Estimated by a model fitted to DFT

According to ML-estimated r2SCAN+rVV10, a film of tetragonal Ba₂Nb₅O₉ (001) on orthorhombic SrN₆ (001) (remark: this method failed a lab check: work of separation) has an interface separation energy of 1.05 J m-2.